Machine-learning estimates, not calculations

## 2H-moly disulfide, Fe–Ti complex (Fe_Mo–Ti_Mo)
estimated hybrid DFT (HSE06) results
pairing energy (energy cost of separating the pair) for Fe_Mo⁰ + Ti_Mo⁻ → (Fe_Mo-Ti_Mo)⁻: -0.03 eV

## 4H-SiC in P63mc, Mg on Si's site next to Sb on C's site
ML-hybrid DFT (HSE06) results
pairing energy (energy cost of separating the pair) for Mg_Si²⁻ + Sb_C⁺ → (Mg_Si-Sb_C)⁻: 1.28 eV

## monoclinic hafnium zirconate in Pc, Al–Sb complex (Al_Hf–Sb_Hf), an ordered alloy
ML-hybrid DFT (HSE06) results
pairing energy (energy cost of separating the pair) for Al_Hf⁻ + Sb_Hf⁻ → (Al_Hf-Sb_Hf)²⁻: 0.17 eV

## InGaZnO4 in P2/m, K on Ga's site next to a vacancy of Zn, an ordered alloy
surrogate hybrid DFT (HSE06) results
pairing energy (energy cost of separating the pair) for Fermi energy at the conduction band edge: -0.92 eV

## zinc monoxide, Be–vacancy complex (Be_Zn–V_O)
ML-estimated hybrid DFT (HSE06) results
pairing energy (energy cost of separating the pair) for Fermi energy at the conduction band edge: -0.2 eV

## c-boron nitride, K–P complex (K_B–P_B)
ML-estimated hybrid DFT (HSE06) results
pairing energy (energy cost of separating the pair) for neutral defects: 7.37 eV

## θ-aluminum(III) oxide, N–P complex (N_O–P_O)
ML-estimated hybrid DFT (HSE06) results
pairing energy (energy cost of separating the pair) for N_O⁺ + P_O⁺ → (N_O-P_O)²⁺: 2.97 eV

## monoclinic HfO2 in P21/c, Al on Hf's site next to interstitial N
ML-estimated hybrid DFT (HSE06) results
pairing energy (energy cost of separating the pair) for Fermi level at the host's own trapped hole's level: 2.31 eV

## elemental silicon, Sb–Fe complex (Sb_Si–Feᵢ)
surrogate hybrid DFT (HSE06) results
pairing energy (energy cost of separating the pair) for Fermi energy at mid-gap: -0.17 eV

## β-gallium sesquioxide, Ca–La complex (Ca_Ga–La_Ga)
ML-estimated hybrid DFT (HSE06) results
pairing energy (energy cost of separating the pair) for Ca_Ga⁻ + La_Ga⁰ → (Ca_Ga-La_Ga)⁻: 0.04 eV

## monoclinic zirconium(IV) oxide, Ba–Cl complex (Ba_Zr–Cl_O)
estimated hybrid DFT (HSE06) results
pairing energy (energy cost of separating the pair) for Ba_Zr⁺ + Cl_O³⁺ → (Ba_Zr-Cl_O)⁴⁺: 0.77 eV

## cubic Sc2O3 in Ia-3, Cd on Sc's site next to interstitial vanadium (V, which isn't a vacancy)
surrogate hybrid DFT (HSE06) results
pairing energy (energy cost of separating the pair) for Cd_Sc⁻ + vanadiumᵢ²⁺ → (Cd_Sc-vanadiumᵢ)⁺: 0.96 eV

## rutile TiO2 in P42/mnm, Be on Ti's site next to N on O's site
surrogate hybrid DFT (HSE06) results
pairing energy (energy cost of separating the pair) for Be_Ti²⁻ + N_O⁷⁺ → (Be_Ti-N_O)⁵⁺: 2.4 eV

## C in Fd-3m, interstitial Ni next to interstitial vanadium (V, which isn't a vacancy)
ML-estimated hybrid DFT (HSE06) results
pairing energy (energy cost of separating the pair) for Niᵢ⁺ + vanadiumᵢ²⁺ → (Niᵢ-vanadiumᵢ)³⁺: -1.03 eV

## α-quartz silicon(IV) oxide in P3₂21, Ge–Cu complex (Ge_Si–Cuᵢ)
ML-hybrid DFT (HSE06) results
pairing energy (energy cost of separating the pair) for Ge_Si⁰ + Cuᵢ²⁺ → (Ge_Si-Cuᵢ)²⁺: 0.04 eV

## gallium monophosphide, N–Na complex (N_P–Na_Ga)
surrogate hybrid DFT (HSE06) results
pairing energy (energy cost of separating the pair) for Fermi energy at mid-gap: 0.83 eV

## 2H-WS2 in P63/mmc, Ti on W's site next to interstitial F
estimated hybrid DFT (HSE06) results
pairing energy (energy cost of separating the pair) for Ti_W⁰ + Fᵢ⁻ → (Ti_W-Fᵢ)⁻: 0.39 eV

## cubic boron monoarsenide, Mg–H complex (Mg_B–Hᵢ)
ML-hybrid DFT (HSE06) results
pairing energy (energy cost of separating the pair) for Mg_B⁻ + Hᵢ⁺ → (Mg_B-Hᵢ)⁰: 1.3 eV

## alpha-quartz GeO2 in P3121, S on O's site next to interstitial Ni
ML-predicted hybrid DFT (HSE06) results
pairing energy (energy cost of separating the pair) for S_O⁰ + Niᵢ⁰ → (S_O-Niᵢ)⁰: 0.3 eV

## gallium monoarsenide, N–Na complex (N_As–Na_Ga)
estimated hybrid DFT (HSE06) results
pairing energy (energy cost of separating the pair) for N_As⁰ + Na_Ga²⁻ → (N_As-Na_Ga)²⁻: 0.92 eV

## aluminium nitride, As–Be complex (As_N–Be_Al)
estimated hybrid DFT (HSE06) results
pairing energy (energy cost of separating the pair) for As_N⁺ + Be_Al⁰ → (As_N-Be_Al)⁺: 2.21 eV

## rhombohedral lanthanum aluminium oxide in R-3c, Fe–In complex (Fe_La–In_La)
ML-predicted hybrid DFT (HSE06) results
pairing energy (energy cost of separating the pair) for neutral defects: 0.07 eV

## bixbyite In2O3 in Ia-3, Ca on In's site next to Sn on In's site
ML-hybrid DFT (HSE06) results
pairing energy (energy cost of separating the pair) for Fermi level at the host's own trapped hole's level: -0.02 eV

## tetragonal strontium titanium trioxide in I4/mcm, Hf–vacancy complex (Hf_Sr–V_O)
ML-hybrid DFT (HSE06) results
pairing energy (energy cost of separating the pair) for Fermi energy at mid-gap: 0.06 eV